Output of a DFT surrogate for known or invented materials (not simulated directly).

According to ML-r2SCAN+rVV10, Ca3Y16Sn3Bi2S8 (space group R3m) has a bulk modulus of 68 GPa.